Estimates, from a fitted model

# ML-estimated enthalpy of formation [eV/atom]; ML-estimated highest optical phonon frequency [cm⁻¹]; ML-estimated Debye temperature θ_D [K]; ML-estimated total thermal conductivity [W/(m K)]; ML-estimated bulk modulus [gigapascals]
As4 Cu6 Se9 is -0.18, 254, 227, 1.80, 54
Co1 Fe1 Mn2 is -0.12, 282, 432, 23.2, 140
Cl4 O1 Rb6 is -1.93, 270, 167, 0.77, 18
Fe1 Na2 Se4 Sn1 (No. 121) is -0.76, 253, 179, 1.19, 28
Zn3 Zr1 is -0.36, 222, 351, 39.5, 100
Bi1 F8 P1 is -2.61, 878, 234, 0.88, 23
GeGa2 is -0.02, 229, 288, 36.3, 63
Br6 Sr1 Zn2 is -1.58, 227, 154, 0.75, 19
Pr2 Si1 is -0.63, 232, 235, 4.88, 54
Al2 Ge1 Pt1 is -0.64, 355, 329, 23.3, 140
YAg2 is -0.29, 166, 254, 61, 77
Sb0.62Sr0.38F3.5 is -2.86, 662, 258, 1.38, 30
K1.2Y0.26Nb0.74Cl6 is -1.82, 374, 172, 0.66, 12
Fe1 Li4 S3 is -1.29, 436, 405, 3.79, 45
Zn1 Zr2 is -0.22, 209, 309, 17.6, 100
Cl21 Tl7 W3 is -1.12, 351, 132, 0.76, 19